These calculated values have been blurred a little, so none is exact.

With exchange and correlation described by approximate r2SCAN, the activation barrier for 3D migration (upper bound) for diffusion of interstitial Sn in ordered crystalline indium gallium zinc oxide (q = +4) (remark: In r2SCAN a form with the displaced host atom further from the guest, or the host further rearranged, lies up to 0.9 eV below the lowest compact form) is 2.65 eV.
[approximate r2SCAN] The activation barrier for 3D migration (upper bound) for vacancy-assisted diffusion of substitutional Mg on Hf sites in monoclinic hafnium dioxide (q = -6) (remark: The guest and the vacancy have formal charges of one sign, so they may repel, and be kept together only by the definition) is 3.27 eV.
With the approximate r2SCAN functional, the activation barrier for 3D migration (upper bound) for vacancy-assisted diffusion of substitutional Zn on Be sites in wurtzite beryllium monoxide (q = -2) works out to 1.65 eV.
In this work, the activation barrier for migration along the (1 0 0) plane (upper bound) for diffusion of interstitial Pd in β-gallia (q = +2) at the approximate r2SCAN level is 1.7 eV.
